Properties predicted by machine learning for materials that may not exist.

[ML-r²SCAN] TiCrAg (P4/nmm): estimated band gap = 0.00 eV
[ML-r²SCAN+rVV10] AsLiNa2 (P6_3/mmc, No. 194): estimated band gap = 0.92 eV
[ML-r²SCAN] N3Sc4Sn (P6_3/mmc, No. 194): estimated band gap = 0.00 eV
[ML-r²SCAN+rVV10] MnAsSe4 (C2/m): estimated band gap = 0.00 eV